Estimated by a model fitted to DFT

Task: estimate the ML-predicted r²SCAN result for As migration by the vacancy mechanism in SiC (P63mc) (4H, on C's site, paired with a vacancy of C, charge -2).
Answer: migration barrier 3.43 eV

Task: estimate the ML-predicted HSE result for scandium incorporated on the gallium sublattice paired with selenium incorporated on the oxygen sublattice in monoclinic Ga₂O₃ (remark: shallow levels aren't counted).
Answer: transition level ε(4+/2+) measured from the VBM 0.73 eV

Task: estimate the ML-predicted HSE result for beryllium incorporated on the indium sublattice paired with beryllium incorporated on the indium sublattice in bixbyite In₂O₃.
Answer: binding energy (positive means attraction) for neutral defects 0.96 eV

Q: What does ML-estimated HSE give for N on O's site next to Re on Hf's site in HfO2 (Pca21)?
A: The binding energy (positive means attraction) for N_O⁻ + Re_Hf⁻ ⇌ (N_O–Re_Hf)²⁻ is 0.09 eV.

Task: estimate the estimated HSE result for aluminum incorporated on the gallium sublattice paired with interstitial vanadium in GaN (remark: shallow levels aren't counted).
Answer: transition level ε(3+/2+) measured from the VBM 1.24 eV

Q: What does ML-estimated r²SCAN give for the gallium–vacancy pair moving on the nickel sublattice in fluorite-type NiSi₂?
A: The migration barrier is 3.48 eV.

Q: What does ML-estimated HSE give for the phosphorus–vacancy pair moving on the selenium sublattice in ZnSe (q=-1)?
A: The migration barrier is 2.35 eV.

Q: What does ML-predicted HSE give for Niᵢ diffusion in corundum Al₂O₃ (q=+3)?
A: The migration barrier is 3.29 eV.

Task: estimate the ML-HSE result for Mg on Al's site next to interstitial Ni in wurtzite AlN (P63mc) (remark: shallow levels aren't counted).
Answer: transition level ε(0/−) measured down from the CBM 2.33 eV

Q: What does ML-estimated HSE give for Al on Zr's site next to Re on Zr's site in monoclinic ZrO2 (P21/c) (remark: shallow levels aren't counted)?
A: The transition level ε(−/2−) measured from the VBM is 4.9 eV.

Q: What does ML-estimated HSE give for a substitutional silver impurity paired with a substitutional silver impurity in Si (remark: shallow levels aren't counted)?
A: The transition level ε(+/0) measured from the VBM is 0.08 eV.

Q: What does surrogate HSE give for interstitial lithium paired with interstitial sodium in C (Fd-3m)?
A: The binding energy (positive means attraction) for Liᵢ⁻ + Naᵢ⁺ ⇌ (Liᵢ–Naᵢ)⁰ is 2.72 eV.